Surrogate-model predictions for real and hypothetical materials

Calculations on Pnma MoGe2(001) on Fd-3m Ge(100) with ML-r2SCAN+rVV10 yield a shortest distance across of 2.49 Å.

Calculations on a film of tetragonal ZnF2(110) on B27-TiB(210) with ML-r2SCAN+rVV10 yield a shortest distance across of 1.77 Å.

Calculations on a film of orthorhombic Ta5B6(010) on cubic TiC(100) with ML-r2SCAN+rVV10 yield a shortest distance across of 1.85 Å.

Calculations on a film of tetragonal BaZrN2(001) on β-Ba2TiO4(001) with ML-r2SCAN+rVV10 yield a shortest distance across of 2.57 Å.

With ML-r2SCAN+rVV10, we obtain for P4/mmm TiAlN2(001) [rock salt (100)] on I4/mmm Ba2PbO4(110), fit 2 a shortest distance across of 1.72 Å.

With ML-r2SCAN+rVV10, we obtain for a film of half-Heusler NbFeSb(110) on cubic SnTe(110) a shortest distance across of 2.56 Å.

Calculations on a film of rhombohedral Al4C3(0001) on tetragonal AlInP2(100) [zincblende (110)], coincidence cell 2 with ML-r2SCAN+rVV10 yield a shortest distance across of 2.14 Å.

With ML-r2SCAN+rVV10, we obtain for Amm2 BaTiO3(010) on Pbam PbZrO3(100) a shortest distance across of 2.07 Å.

Calculations on F-43m ZnSe(100) on R3m MoS2(0001) with ML-r2SCAN+rVV10 yield a shortest distance across of 2.74 Å.

With ML-r2SCAN+rVV10, we obtain for a film of tetragonal LiOH(001) on cubic AlAs(110) a shortest distance across of 2.52 Å.

Calculations on a film of trigonal TiTe2(0001) on orthorhombic AuSn4(010), coincidence cell 3 with ML-r2SCAN+rVV10 yield a shortest distance across of 3.05 Å.

Calculations on a film of hexagonal WSe2(0001) on tetragonal BaO2(001) with ML-r2SCAN+rVV10 yield a shortest distance across of 3.05 Å.